Formula; Space group; Method; Minimum principal-axis bare plasma energy ħω_p,min [eV]
Mg3PdEr2; Cmmm; ML-r2SCAN; 3.1
MnRh6Sn; P4/mmm; ML-r2SCAN; 3.6
Pu4Mg2SiAg12Pt4; C2/m; ML-r2SCAN; 2.0
La2SiTe; Cmcm; ML-r2SCAN+rVV10; 1.4
CuZn6Ga2; C2/m; ML-r2SCAN; 6.7
Mn2Ir; Cmcm; ML-r2SCAN; 2.7
CaAsW4; Cmmm; ML-r2SCAN; 2.5
LaScSe; P4/nmm; ML-r2SCAN; 1.8
Ca3Pd2Ga2; Pbcm; ML-r2SCAN; 1.5
Fe12BiTe2As; Fmm2; ML-r2SCAN; 2.7
TiRh6Al; P4/mmm; ML-r2SCAN; 4.6
LaZn2YPt4; R-3m; ML-r2SCAN; 3.6
InFe4Si2; P4_2/mnm; ML-r2SCAN; 3.3
Ti6Co2Ni; Amm2; ML-r2SCAN; 1.7
Sc3Cu5; Fddd; ML-r2SCAN; 2.7
La2Ru3Si5; C2/c; ML-r2SCAN; 1.2
Ta4Ti2GaMo; Amm2; ML-r2SCAN; 2.8
Pd5SbTe; P4/mmm; ML-r2SCAN; 4.8
Sr4Zn3Bi8; P-4m2; ML-r2SCAN+rVV10; 0.9
Hf2ScCu3Ge4B8; P1; ML-r2SCAN; 2.1
Y3Ag4Ga4; Immm; ML-r2SCAN; 3.5
Sr2HfBe6; P6/mmm; ML-r2SCAN; 2.9
BaAgIn2Sb; Imm2; ML-r2SCAN; 2.1
W2ScSe2; P2_1/m; ML-r2SCAN; 1.1
Mn2ZnAs; R3m; ML-r2SCAN; 2.1
Sc6Ge2SbTe3; C2/m; ML-r2SCAN; 2.6
VGa2Ni9Pt2Rh16; Cmmm; ML-r2SCAN; 3.3
Sc6MgAs2Se3; C2/m; ML-r2SCAN; 2.3
Ni4CuSb; C2/m; ML-r2SCAN; 4.2
CaTe5Ge2; Immm; ML-r2SCAN; 0.9
Ca2Ir3CuSn4; P-4m2; ML-r2SCAN; 2.7
MgZn3In; P2_1/m; ML-r2SCAN; 5.8